Every entry in this file is a machine-learned estimate of what the listed functional would return, not a calculated or measured result. Some random noise has been added.

We report the estimated DFT-HSE06 complex binding energy (neutral defects, positive if bound) for the Ptᵢ–As_Sb center in zinc-blende GaSb (F4̄3m) as about -0.03 eV.
What does estimated DFT-HSE06 give for the association energy for neutral defects (positive if bound) of N on P's site next to interstitial Co in zinc-blende InP (F-43m)? 0.9 eV.
System: the silver(111)/molybdenum disilicide (001) (molybdenum disilicide type) stack with sulfur at a dose of 1.3e15 cm^-2 between the layers (remark: not checked against measurements); functional: estimated DFT-r2SCAN; work of adhesion (energy per area to part the interface into relaxed surfaces, leaving the impurity where the energy is lower): 0.7 J m-2.
The relaxed work of separation (cost per unit area of detaching the film, with the impurity on the more favourable face) that estimated DFT-r2SCAN assigns to an interface holding fluorine at an areal density of 9.4 nm^-2 between silver(111) and cobalt disilicide (111) (fluorite type) (remark: not checked against measurements) is 0.2 J m-2.
